Estimates only: a machine-learned model predicted what each named method would give, and no value below is a calculation or measurement. Some random noise has been added.

For a substitutional Pt atom adjacent to Ta on the Si sublattice in Si (remark: all defects neutral), we find the ML-predicted HSE06 defect-pair binding energy to be about 1.8 eV.
Method: ML-predicted HSE06; property: interstitial-to-cluster binding energy; structure: Ge (Fd-3m) containing the N interstitial attached to the Mg3V complex (remark: all defects neutral); value: 4.8 eV.
For a cluster of one Ge and three Al substituted next to a vacancy in silicon, ML-predicted HSE06 gives the overall cluster binding energy (all species neutral, positive when more stable than the fully separated parts) as 4.12 eV.
The entry for a vacancy decorated with one C on adjacent substitutional sites in germanium after capturing one Zr atom in an interstitial position (remark: all defects neutral) records the ML-predicted HSE06 stepwise interstitial binding energy as 4.6 eV.
